Predictions of a model fitted to DFT for possibly hypothetical materials:

When LaInS3 (space group I41/amd) is calculated with ML-G0W0 with spin-orbit coupling, the estimated band gap E_g is 2.9 eV.